Rough figures, taken from calculations and perturbed at random

## baddeleyite-type HfO2, Li interstitial defect complexed with O-site S
approximate HSE results
remark: S_O–Li_i(+7) may not be converged; S_O–Li_i(+5) may not be converged; the host may rearrange around S_O–Li_i(+7); a level of S_O–Li_i may be missing
E(7+/5+) - E_VBM: 0.87 eV